Surrogate-model predictions

estimated r²SCAN+rVV10 predicts that P42/mnm TaO2(100) on Fd-3m C(111) (remark: this method failed a lab check: work of separation) has a W_sep of 2.77 J/m2.
estimated r²SCAN+rVV10 predicts that the HfH2(101)/SrTiN2(001) interface (remark: this method failed a lab check: work of separation) has a W_sep of 0.88 J/m2.
estimated r²SCAN+rVV10 predicts that the TaIr3(111)/Cr2O3(01-12) interface (remark: this method failed a lab check: work of separation) has a W_sep of 2.71 J/m2.
estimated r²SCAN+rVV10 predicts that the Al(110)/MgTe2(110) interface (remark: this method failed a lab check: work of separation) has a W_sep of 1.09 J/m2.
estimated r²SCAN+rVV10 gives Re(0001) on TiO2-ended SrTiO3(001) (cubic perovskite structure) (remark: this method failed a lab check: a work of adhesion's change between two substrates) a W_sep of 1.74 J/m2.
estimated r²SCAN+rVV10 gives the Zr5Si3(10-10)/CsS(011) interface (remark: this method failed a lab check: work of separation) a W_sep of 1.86 J/m2.
estimated r²SCAN+rVV10 predicts that the GdInO3(10-10)/BaS(100) interface has a W_sep of 1.38 J/m2.
estimated r²SCAN+rVV10 gives the WB(001)/Mo5Ge3(100) interface a W_sep of 2.7 J/m2.
estimated r²SCAN+rVV10 predicts that the NiSi(111)/Ag3Sn(001) interface has a W_sep of 2.15 J/m2.
estimated r²SCAN+rVV10 gives the RuAl(110)/YSF(0001) interface (remark: this method failed a lab check: work of separation) a W_sep of 0.64 J/m2.
estimated r²SCAN+rVV10 gives the CoSi(100)/Li(100) interface a W_sep of 2.11 J/m2.
estimated r²SCAN+rVV10 gives the ScB2(10-11)/cubic LaAlO3(110) interface (remark: this method failed a lab check: work of separation) a W_sep of 1.99 J/m2.
estimated r²SCAN+rVV10 predicts that R-3m PdCoO2(01-12) on P21/m NbSe3(10-1) has a W_sep of 0.6 J/m2.
estimated r²SCAN+rVV10 gives the Al(001)–4H-type SiC(11−20) interface (remark: this method failed its lab check) a W_sep of 2.59 J/m2.
estimated r²SCAN+rVV10 gives Pm-3m ZrIr3(111) on P63/mmc Mg(0001) a W_sep of 3.01 J/m2.
estimated r²SCAN+rVV10 gives the Cd(0001)–Y2SiO5(001) interface (remark: this method failed a lab check: a work of adhesion's change between two substrates) a W_sep of 0.63 J/m2.
estimated r²SCAN+rVV10 predicts that Pm-3m FeRh(110) on P4mm BaTiO3(100) (remark: this method failed a lab check: work of separation) has a W_sep of 2.01 J/m2.
estimated r²SCAN+rVV10 predicts that the NbSi2(10-10)/trigonal La2O3(0001) interface (remark: this method failed a lab check: work of separation) has a W_sep of 1.53 J/m2.
estimated r²SCAN+rVV10 gives the Bi4O7(010)/TlInS2(0001) interface a W_sep of 1.02 J/m2.
estimated r²SCAN+rVV10 gives the CuInS2(110)/GdAlO3(001) interface a W_sep of 1.4 J/m2.
estimated r²SCAN+rVV10 gives the InGaAs2(100) [zincblende (110)]/NaInSe2(11-20) interface a W_sep of 0.9 J/m2.
estimated r²SCAN+rVV10 gives I4/mcm CuAl2(110) on P4/mmm FePd(101) a W_sep of 3.39 J/m2.
estimated r²SCAN+rVV10 gives the ThP(100)/BaZnF4(110) interface (remark: this method failed a lab check: work of separation) a W_sep of 1.18 J/m2.
estimated r²SCAN+rVV10 predicts that the LaCuO3(11-20)/MgPd(110) interface has a W_sep of 2.81 J/m2.
estimated r²SCAN+rVV10 gives the Ta3B2(100)/GdVO4(110) interface (remark: this method failed a lab check: work of separation) a W_sep of 2.18 J/m2.
estimated r²SCAN+rVV10 predicts that the Pm(0001)/InSb(111)A interface (remark: this method failed a lab check: work of separation) has a W_sep of 2.2 J/m2.
estimated r²SCAN+rVV10 gives the RuO2(101)/Cr3C(010) interface a W_sep of 5.71 J/m2.
estimated r²SCAN+rVV10 gives the Ce(111)–Hf-terminated HfB2(0001) interface (remark: this method has passed no lab check, and failed one on pairs that react) a W_sep of 3.1 J/m2.
estimated r²SCAN+rVV10 gives the K2MgH4(001)/SiSe2(110) interface a W_sep of 0.16 J/m2.
estimated r²SCAN+rVV10 predicts that the YGe3(010)/Pt3Si(11-1) interface has a W_sep of 3.17 J/m2.
estimated r²SCAN+rVV10 gives the LiBr(100)/CaCN2(01-12) interface a W_sep of 0.38 J/m2.
estimated r²SCAN+rVV10 predicts that the SrMg(100)/Cu(100) interface has a W_sep of 2.05 J/m2.